{"compound": "CsYWO3F4", "space_group": "P1", "system": "(1-10) surface", "method": "ML-r2SCAN+rVV10", "surface energy [J/m²]": 0.52}
{"compound": "Ru₁₅Ni₁₆Zn", "space_group": "No. 225", "system": "(110) surface plane", "method": "ML-r²SCAN", "surface energy [J/m²]": 2.50}
{"compound": "Hf₂₀Se₃", "space_group": "No. 164", "system": "(0001) surface plane", "method": "ML-r2SCAN+D4", "surface energy [J/m²]": 1.42}
{"compound": "Ba₁₆DyLi₈Al₇O₃₂", "space_group": "No. 139", "system": "(111) surface plane", "method": "ML-r²SCAN", "surface energy [J/m²]": 0.90}
{"compound": "WMoCr₂C₄", "space_group": "No. 166", "system": "(11-23) surface plane", "method": "ML-r²SCAN", "surface energy [J/m²]": 2.50}
{"compound": "Ba₃Sr₆Zn", "space_group": "No. 164", "system": "(0001) surface plane", "method": "ML-r²SCAN", "surface energy [J/m²]": 0.32}
{"compound": "LaFeO₃ (lanthanum orthoferrite)", "space_group": "No. 221", "system": "(310) surface plane", "method": "ML-r2SCAN+U+rVV10", "surface energy [J/m²]": 1.55}
{"compound": "Li2Ga2SnGeO8", "space_group": "P2221", "system": "(100) surface", "method": "ML-r²SCAN", "surface energy [J/m²]": 1.28}